Estimated by a model fitted to DFT

compound, method, remark, result
CsCl-type PrHg(111) grown on cubic YIr2(111), estimated r2SCAN+rVV10, -, separation work 3.9 J/m²
Im-3m V(110) on Fd-3m YPt2(111), estimated r2SCAN+rVV10, -, separation work 4.9 J/m²
cubic NiAl(110) grown on cubic LaSe(100), estimated r2SCAN+rVV10, -, separation work 1.6 J/m²
cubic CoSi(110) grown on trigonal Ta2C(01-11), estimated r2SCAN+rVV10, -, separation work 3.5 J/m²
tetragonal MoO2(100) grown on C15 YPt2(111), estimated r2SCAN+rVV10, -, separation work 3.4 J/m²
Fm-3m RbF(100) on Fm-3m CdF2(111), estimated r2SCAN+rVV10, -, separation work 0.3 J/m²
rhombohedral Ti2O3(0001) grown on tetragonal Zr2Ni(110), estimated r2SCAN+rVV10, -, separation work 3.8 J/m²
CuAu(101)/YF3(001) (β-YF3 structure), estimated r2SCAN+rVV10, this method failed a lab check: a work of adhesion's change between two substrates, ideal work of separation (W_sep) 0.6 J/m²
Ca(111)/LiYF4(101) (scheelite structure), estimated r2SCAN+rVV10, this method failed a lab check: a work of adhesion's change between two substrates, ideal work of separation (W_sep) 0.6 J/m²
tetragonal LuPO4(100) grown on cubic InAs(110), estimated r2SCAN+rVV10, -, separation work 0.8 J/m²
tetragonal TaMoN(001) grown on cubic DyH2(110), estimated r2SCAN+rVV10, -, separation work 1.6 J/m²
P63/m Nb3Te4(10-10) on Pm-3n V3Sn(100), estimated r2SCAN+rVV10, -, separation work 2.1 J/m²